Neither calculated nor measured, every value below is a machine-learned model's estimate of what the named method would find. Some random noise has been added.

The ML-estimated HSE06 number for the E<sub>bind</sub> (neutral pair from neutral constituents, positive = bound) of a complex of substitutional Li and substitutional H (Li<sub>Ge</sub>–H<sub>Ge</sub>) in diamond-cubic germanium (#227) is about 2.0 eV.
If you need the pair binding energy for neutral pair from neutral constituents (positive means attraction) for Mn on Si's site next to Sb on Ge's site in zinc-blende SiGe (F-43m, an ordered alloy), ML-estimated HSE06 gives 1.65 eV.
Checked the ML-estimated HSE06 binding energy (positive if they attract) (between neutral defects) for $\mathrm{Ga_{Ge}}$–$\mathrm{Ag_{i}}$ in zinc-blende Si$_{0.5}$Ge$_{0.5}$ (an ordered alloy) and got 1.12 eV.
With exchange and correlation described by ML-estimated HSE06, the cluster binding energy (isolated neutral vacancy and dopants minus the neutral cluster) for a vacancy decorated with four Sb on adjacent substitutional sites in diamond cubic silicon (Fd3̄m) is 6.1 eV.
The ML-estimated HSE06 result for the binding energy (neutral defects, energy cost of separating the pair) of Cr_i–Cr_Ge in zincblende SiGe (an ordered alloy) is about 2.7 eV.
The predicted stepwise interstitial binding energy for an interstitial hydrogen atom trapped by a vacancy with three B on neighbouring lattice sites in Si (remark: all defects neutral), using ML-estimated HSE06, is about 2.9 eV.
